ML estimates for known or invented materials

[ML-r2SCAN+rVV10] ThIr2La4Te8 (space group No. 82): estimated electronic band gap = 0.11 eV
[ML-DFT-r2SCAN] WCu2In2Al8S18 (space group No. 216): estimated electronic band gap = 0.17 eV
[ML-r2SCAN+rVV10] RuTlCsBr6 (space group No. 14): estimated electronic band gap = 0.41 eV
[ML-r2SCAN+rVV10] Na6Li6Y3BiP6 (space group P4/nmm): estimated electronic band gap = 0.51 eV